Estimates for ideal, clean interfaces

P-31c Ti3O(0001) on P6222 NbGe2(0001) | surrogate r2SCAN+rVV10 | work of separation: 4.75 J/m²
LaB6(111) on top of In(101) | surrogate r2SCAN+rVV10 | work of separation: 1.04 J/m²
Cu(111) on top of CrGeTe3(0001) | surrogate r2SCAN+rVV10 (remark: this method failed a lab check: work of separation) | work of separation: 0.94 J/m²
AuSn4(001) on top of Cu3Al(100) | surrogate r2SCAN+rVV10 | work of separation: 1.68 J/m²
Fm-3m ScS(100) on Fd-3m HfMo2(110) | surrogate r2SCAN+rVV10 | work of separation: 2.33 J/m²
I4/mcm Hf2Si(001) on P-3m1 Ag2F(10-10) | surrogate r2SCAN+rVV10 | work of separation: 3.88 J/m²
PbClF(001) on top of BaZrO3(100) | surrogate r2SCAN+rVV10 | work of separation: 0.79 J/m²
F-43m LuNiSb(100) on F-43m BP(100) | surrogate r2SCAN+rVV10 | work of separation: 2.74 J/m²
TiIr3(110) on top of cubic GaN(110) | surrogate r2SCAN+rVV10 (remark: this method failed a lab check: work of separation) | work of separation: 2.71 J/m²
TiSb2(101) on top of YNiBi(110) | surrogate r2SCAN+rVV10 (remark: this method failed a lab check: work of separation) | work of separation: 1.81 J/m²
P4/nmm ThOS(001) on P63/mmc CuScO2(11-20) | surrogate r2SCAN+rVV10 | work of separation: 0.74 J/m²
Ta4AlC3(0001) on top of CuInSe2(110) | surrogate r2SCAN+rVV10 (remark: this method failed a lab check: work of separation) | work of separation: 2.49 J/m²